Estimates, from a fitted model

For each compound: ML-estimated fundamental band gap [eV]; ML-estimated thermal conductivity [W/(m K)]
monoclinic EuSbO4 (#15): 3.80 6.0
Li0.92K0.08Cl: 8.93 2.4
B2(MoO4)3 (R-3): 3.25 4.7
K2TeBr3.56Cl2.44: 2.15 0.51
Ti0.82Ga0.18O2: 3.21 3.7
K2In2SiSe6: 2.49 0.77
Pd0.95Pt0.05F4: 1.77 2.6
La5P0.8As1.2S9Cl3: 2.92 1.0
K2Si2Hg3S8: 2.87 0.60
In1.62Cd0.1As0.26S3: 2.18 1.1
GaAl3Co4O12: 2.40 7.0
Sr4Ca0.95Eu0.05Se5: 3.62 3.7
LuHg7S6Cl5: 2.48 0.43
Sr2.6423Ba5.3647Ge2.043Bi7.949Se24: 0.78 0.37
RbLuTe2: 2.49 1.7
SrYKTe3: 2.42 1.4
SnS0.15Se0.85: 0.88 1.1
hexagonal In0.94Ga0.06Ge4N3 (#194): 1.61 9
BaBiClS2: 1.67 0.67
Rb2ZnGe3S8: 3.23 1.0
Eu0.7Ba0.3Cd2As2: 0.72 1.9
As2Ir0.8Co0.2: 0.84 11
Cs2GeF2(SeO3)2: 4.82 1.0
Cs3YV2O8 (P21): 3.62 1.5
Cd3N2: 0.41 6.5
KTa3(SO6)2: 4.01 2.6
KRu2S6: 0.95 5.7
Sr2C(OCl)2: 5.07 1.8
K2FeGe2.8Si0.2Se8: 1.84 0.8
HfGe0.92Si0.08O4: 5.89 6.0
LiTa0.3Nb0.7O3: 3.91 3.2
K2EuTiS4: 1.94 1.3